Neural-network predictions for known or invented materials (not first-principles results)

- ScFe2C3 (P-3m1), (10-12) surface: ML-RPBE oxygen adsorption energy calculated with the RPBE functional -1.10 eV